Neither calculated nor measured, every value below is a machine-learned model's estimate of what the named method would find. Some random noise has been added.

Result for one Nb atom in an interstitial position adjacent to one As atom in place of a host Si atom in SiGe, ML-HSE06 level, neutral complex binding energy: 0.4 eV.
Using ML-HSE06, we find that the binding energy for the nearest-neighbour pair of a single B atom replacing Ge and a substitutional Co atom in germanium (remark: all defects neutral) is 0.28 eV.
Result for As on the Ge sublattice immediately neighbouring the vanadium interstitial in SiGe, ordered as zinc blende (the real alloy is random), ML-HSE06 level, neutral binding energy (referenced to the two isolated neutral defects, positive if pairing is favoured): about 0.8 eV.
Within the ML-HSE06 approximation, the interstitial trapping energy for the Na_i defect attached to a single Si4V defect in Ge (Fd-3m) (remark: all defects neutral) takes the value 1.07 eV.
Using ML-HSE06, we find that the binding energy (drop in energy from two distant neutral defects to one neutral pair) for the 1NN complex of the F interstitial with an interstitial Mn atom in silicon is 0.47 eV.
Turning to the complex formed when the Nb interstitial joins a cluster of two Be substituted next to a vacancy in germanium, the ML-HSE06 incremental binding energy (separate cluster and interstitial minus the combined complex, all neutral) amounts to 2.8 eV.
As for Si containing one Zn atom in an interstitial position attached to a vacancy whose nearest neighbours include one Bi (remark: all defects neutral), the interstitial-to-cluster binding energy with ML-HSE06 comes out at 4.3 eV.
Here the binding energy (energy released when two neutral defects form a neutral pair) for Co substituting for Si next to an extra W atom between lattice sites in SiGe, ordered as zinc blende (the real alloy is random) is given by ML-HSE06 as 2.2 eV.
Question: For Cl at an interstitial site in the first coordination shell of Na on the Si sublattice in silicon, what is the pair binding energy (energy of the isolated neutral defects minus that of the neutral pair) in ML-HSE06? Answer: 3.00 eV.
[ML-HSE06] The binding energy (energy released when two neutral defects form a neutral pair) for the nearest-neighbour configuration of Li on the Si sublattice and interstitial N in Si (Fd-3m) is about 2.3 eV.
Question: For Si (Fd-3m) containing an interstitial Li atom attached to the vacancy-dopant cluster CV (remark: all defects neutral), what is the stepwise interstitial binding energy in ML-HSE06? Answer: 2.3 eV.
